Machine-learning estimates, not calculations

When gallium migration by the interstitial mechanism in In2O3 (Ia-3) (bixbyite, charge +3) is calculated with ML-predicted r2SCAN, the hopping barrier for long-range diffusion is 1.16 eV. We ran ML-HSE06 hybrid DFT on carbon-site sulfur adjacent to the vanadium interstitial in 3C-SiC and found that its complex binding energy for neutral pair from neutral constituents (positive = bound) is 0.66 eV. When substitutional Y on the Al site with Si at a site normally held by N as its nearest neighbour in wurtzite AlN is calculated with ML-estimated HSE06 (remark: shallow levels aren't counted), the +3/+2 level below the conduction band minimum is 4.43 eV. When a complex of Ca at a site normally held by Ga and the Fe_i defect at nearest-neighbour separation in wurtzite GaN (P63mc) is calculated with estimated HSE06, the binding energy at E_F = mid-gap is 0.84 eV. We ran estimated HSE06 on the H_i-Mn_i pair in α-Al2O3 (R-3c) (remark: shallow levels aren't counted) and found that its transition level above valence band (+3/+2) is 2.74 eV. When Be at a site normally held by Hf adjacent to W on the Hf sublattice in polar orthorhombic HfO2 is calculated with ML-HSE06 (remark: shallow levels aren't counted), the transition level for +3/+2 relative to the VBM is 0.58 eV. When a complex of In replacing a C atom and substitutional Zn on the C sublattice in cubic diamond (C) is calculated with estimated HSE06, the binding energy for all-neutral constituents is 5.11 eV. We ran ML-predicted HSE06 on an extra Cu atom between lattice sites paired with one K atom in place of a host B atom at nearest-neighbour distance in h-BN (P63/mmc) and found that its binding energy (positive if they attract) (K_B(-1) + Cu_i(+1) → K_B–Cu_i(0)) is 3.16 eV. When a complex of an extra C atom between lattice sites and the Li-on-Ga substitution at nearest-neighbour separation in β-Ga2O3 (C2/m) is calculated with estimated HSE06, the Fermi-level-dependent binding energy at the host's own trapped hole's level is 2.17 eV. We ran surrogate HSE06 on interstitial O next to interstitial vanadium (V, which isn't a vacancy) in α-quartz SiO2 (P3221) and found that its association energy for O(i)× + vanadium(i)•• -> (O(i)–vanadium(i))•• (energy released on pairing) is 0.97 eV. We ran estimated HSE06 on the Ge_Hf-Mn_i complex in zircon-type HfSiO4 (remark: shallow levels aren't counted) and found that its -1/-2 ionization level above the VBM is 5.6 eV. We ran ML-HSE06 on the Sn_Zr substitutional defect immediately neighbouring a single Sc atom replacing Zr in monoclinic ZrO2 (P21/c) (remark: shallow levels aren't counted) and found that its E_C − ε(+1/0) is 4.82 eV.